{"formula": "MgxZn1−xO (x = 0.125)/Mg0.25Cd0.25Zn0.5O heterostructure grown on GaN(10−10)", "xc": "ML-HSE06 + spin-orbit coupling", "remark": "this method failed a lab check", "ΔE_v (Mg0.125Zn0.875O relative to Mg0.25Cd0.25Zn0.5O) [eV]": 0.09}
{"formula": "GaAs1−xSbx (x = 0.375)/Cd0.0625Mg0.9375S0.75Te0.25 heterostructure grown on AlAs0.25Sb0.75(001)", "xc": "ML-HSE06 + spin-orbit coupling", "remark": "this method failed a lab check", "ΔE_v (GaAs0.625Sb0.375 relative to Cd0.0625Mg0.9375S0.75Te0.25) [eV]": 1.60}
{"formula": "ZnSe1−xTex (x = 0.0625)/HgxZn1−xS (x = 0.375) heterostructure grown on GaAs(001)", "xc": "ML-HSE06 + spin-orbit coupling", "remark": "this method failed a lab check", "ΔE_v (ZnSe0.9375Te0.0625 relative to Hg0.375Zn0.625S) [eV]": 0.44}
{"formula": "GaP0.5Sb0.5/In0.3125Ga0.6875P on AlAs0.75P0.25(001)", "xc": "ML-HSE06 + spin-orbit coupling", "remark": "this method failed a lab check", "ΔE_v (GaP0.5Sb0.5 relative to In0.3125Ga0.6875P) [eV]": 0.88}
{"formula": "ZnxCd1−xSe (x = 0.3125)/In0.4375Al0.375Ga0.1875As heterostructure grown on AlSb(001)", "xc": "ML-HSE06 + spin-orbit coupling", "remark": "this method failed a lab check", "ΔE_v (Zn0.3125Cd0.6875Se relative to In0.4375Al0.375Ga0.1875As) [eV]": -0.70}
{"formula": "GaSb/In0.625Al0.1875Ga0.1875As0.4375Sb0.5625 heterostructure grown on Zn0.125Cd0.875Se(001)", "xc": "ML-HSE06 + spin-orbit coupling", "remark": "this method failed a lab check", "ΔE_v (GaSb relative to In0.625Al0.1875Ga0.1875As0.4375Sb0.5625) [eV]": 0.25}
{"formula": "InxGa1−xAs (x = 0.5)/GaAs1−xPx (x = 0.0625) heterostructure grown on GaAs(110)", "xc": "ML-HSE06 + spin-orbit coupling", "remark": "this method failed a lab check", "ΔE_v (In0.5Ga0.5As relative to GaAs0.9375P0.0625) [eV]": 0.26}
{"formula": "CdTe/Hg0.4375Cd0.5625Se on In0.125Ga0.875Sb(110)", "xc": "ML-HSE06 + spin-orbit coupling", "remark": "this method failed a lab check", "ΔE_v (CdTe relative to Hg0.4375Cd0.5625Se) [eV]": 0.68}